Estimates for ideal, clean interfaces

According to ML-predicted r2SCAN+rVV10, the interface between TiN(001) and TiSi₂(010) (C49 type) (remark: this method has passed no lab check, and failed one on pairs that react) has an ideal work of separation (W_sep) of 2 J m-2.